{"compound": "Sr3MoO6", "space_group": "P21/c, No. 14", "method": "ML-DFT-r2SCAN", "electronic permittivity": 4.25}
{"compound": "melt-quenched amorphous Si26.1Lu11.2O50.2N12.5", "method": "ML-DFT-r2SCAN", "remark": "a learned potential made the glass", "static dielectric constant": 8.1}
{"compound": "LiGaGeS4", "space_group": "I-4, No. 82", "method": "ML-r2SCAN+rVV10", "shear modulus [GPa]": 20.2}
{"compound": "Ta2Ti12Cu2P7Ru3", "space_group": "P-3m1, No. 164", "method": "ML-DFT-r2SCAN", "shear modulus [GPa]": 83}
{"compound": "BaCaCu5AsS6", "space_group": "P1, No. 1", "method": "ML-DFT-r2SCAN", "remark": "without LO-TO splitting", "top optical phonon [cm-1]": 382}
{"compound": "Ag2ZnSiSe4", "space_group": "Pc", "system": "(010) surface", "method": "ML-r2SCAN+rVV10", "ionization energy [eV]": 5.88}
{"compound": "CaMgInSiAs", "space_group": "P3m1, No. 156", "system": "substitutional Pm impurity at the Ca site (PmCa)", "method": "an ML model of the study of a defect (r2SCAN, against HSE06's band edges)", "remark": "further charges may be stable", "defect's formation energy in mid-gap, under the growth that favours it [eV]": 0.51}
{"compound": "Ti19Pd3Rh3W4(001) surface", "space_group": "Ibam, No. 72", "method": "ML-DFT-r2SCAN", "surface energy [J/m2]": 2.29}
{"compound": "melt-quenched amorphous Ta-B-Al-O (cation ratio Ta:B:Al = 48:35:17)", "method": "ML-r2SCAN+rVV10", "remark": "a learned potential made the glass", "Young's modulus [GPa]": 74}
{"compound": "YLiS2(21-30) surface", "space_group": "P63/mmc, No. 194", "system": "from the bulk band edges", "method": "ML-DFT-HSE06", "ionization energy [eV]": 5.93}
{"compound": "SrSiP2", "space_group": "C2/c", "system": "P on Sr's site", "method": "ML-r2SCAN with HSE06 band edges", "remark": "further charges may be stable", "transition level above valence band (+1/0) [eV]": 0.87}
{"compound": "ZrGe on top of BP(001)", "method": "ML-r2SCAN with HSE06 band edges", "remark": "this method failed a lab check", "electron barrier [eV]": 0.92}
{"compound": "I41/amd Zr9S2(001) on P4/mmm BaNb4O6(001)", "method": "ML-r2SCAN+rVV10", "remark": "this method failed a lab check", "work of separation [J/m²]": 2.75}
{"compound": "Cu2MnHfS4", "space_group": "Pna21", "system": "(101) surface, from the bulk band edges", "method": "ML-DFT-r2SCAN", "ionization energy [eV]": 5.54}
{"compound": "Sc3Ni3Sb4", "space_group": "Im-3m", "method": "ML-DFT-r2SCAN", "predicted band gap [eV]": 0.00}
{"compound": "KNbO3–SrHfO3 heterointerface on BaTiO3(001)", "method": "an ML model of a dielectric-dependent hybrid + spin-orbit coupling", "remark": "this method failed a lab check", "electron barrier from the first layer into the second [eV]": 3.06}
{"compound": "single-layer PdS2/RhTe2 interface", "method": "ML-r2SCAN+rVV10", "unrelaxed work of separation [J/m²]": 0.32}
{"compound": "La7In9As2Au11(40-1) surface", "space_group": "C2/m, No. 12", "method": "ML-r2SCAN+rVV10", "work function [eV]": 3.79}
{"compound": "SrxPb1−xTiO3 (x = 0.5)–SrSnxGe1−xO3 (x = 0.5) heterointerface on BaSn0.5Ti0.5O3(001)", "method": "an ML model of a dielectric-dependent hybrid + spin-orbit coupling", "remark": "this method failed a lab check", "hole barrier from the first layer into the second [eV]": 1.19}
{"compound": "melt-quenched amorphous germanium-antimony-tellurium (35 at.% Ge, 20 at.% Sb and 45 at.% Te)", "method": "ML-r2SCAN+rVV10", "remark": "a learned potential made the glass", "Young's modulus [GPa]": 28.3}
{"compound": "WNi4 on α-Ga2O3(0001)", "method": "ML-r2SCAN with HSE06 band edges", "remark": "this method failed a lab check", "electron barrier [eV]": 1.18}
{"compound": "LiSc7V2CoAuCl18", "space_group": "C2/c, No. 15", "method": "ML-DFT-r2SCAN", "electronic permittivity by r2SCAN": 4.35}
{"compound": "Sc4Mn6AlSn2W9", "space_group": "P2/c", "system": "(010) surface", "method": "ML-DFT-r2SCAN", "surface energy [J/m2]": 2.01}
{"compound": "Ag2MnCO2F6", "space_group": "C2/m, No. 12", "method": "ML-DFT-HSE06", "electronic permittivity": 2.61}